Q: What does ML-r2SCAN with HSE06 band edges give for the interface between VPt and InAlAs₂(001) (remark: this method failed a lab check)?
A: The n-type barrier height is 0.6 eV.

Task: estimate the ML-r2SCAN+rVV10 result for the (001) facet of AlYAs₂ in P2₁/c (from the bulk band edges).
Answer: E_vac − E_VBM 4.9 eV